Estimated by a model fitted to DFT

- ZrO2 in P42/nmc, Sc migration by the vacancy mechanism, tetragonal, on Zr's site, paired with a vacancy of Zr, charge -5: ML-predicted HSE06 migration barrier 3.02 eV